{"formula": "Pd", "case": "dilute V impurity", "xc": "ML-r2SCAN", "enthalpy of dissolution of the solute from its elemental form [eV]": -1.54}
{"formula": "Zn", "sg": "#194", "case": "dilute Ru impurity", "xc": "ML-r2SCAN", "enthalpy of dissolution of the solute from its elemental form [eV]": 0.10}
{"formula": "bcc Cr", "case": "dilute Sr impurity", "xc": "ML-r2SCAN", "enthalpy of dissolution of the solute from its elemental form [eV]": 5.48}
{"formula": "Pt", "case": "dilute Te impurity", "xc": "ML-r2SCAN", "enthalpy of dissolution of the solute from its elemental form [eV]": 0.65}
{"formula": "ω-Hf", "case": "dilute Ti impurity", "xc": "ML-r2SCAN", "enthalpy of dissolution of the solute from its elemental form [eV]": 0.21}
{"formula": "Sn", "sg": "#166", "case": "dilute Al impurity", "xc": "ML-r2SCAN+rVV10", "enthalpy of dissolution of the solute from its elemental form [eV]": 0.57}
{"formula": "Sb", "sg": "#225", "case": "dilute Pd impurity", "xc": "ML-r2SCAN", "enthalpy of dissolution of the solute from its elemental form [eV]": -0.42}
{"formula": "Bi", "sg": "#166", "case": "dilute Cr impurity", "xc": "ML-r2SCAN+rVV10", "enthalpy of dissolution of the solute from its elemental form [eV]": 1.63}
{"formula": "Fe", "sg": "#229", "case": "dilute Si impurity", "xc": "ML-r2SCAN", "enthalpy of dissolution of the solute from its elemental form [eV]": -1.07}
{"formula": "In", "sg": "I4/mmm", "case": "dilute Co solute", "xc": "ML-r2SCAN", "enthalpy of dissolution of the solute from its elemental form [eV]": 1.48}
{"formula": "Al", "case": "dilute Ta impurity", "xc": "ML-r2SCAN", "enthalpy of dissolution of the solute from its elemental form [eV]": -0.74}
{"formula": "Ge", "sg": "Fm-3m", "case": "dilute Bi solute", "xc": "ML-r2SCAN", "enthalpy of dissolution of the solute from its elemental form [eV]": 1.34}
{"formula": "Sr", "sg": "Im-3m", "case": "dilute Mg solute", "xc": "ML-r2SCAN", "enthalpy of dissolution of the solute from its elemental form [eV]": 0.44}
{"formula": "W", "sg": "#223", "case": "dilute Cu impurity", "xc": "ML-r2SCAN", "enthalpy of dissolution of the solute from its elemental form [eV]": 1.23}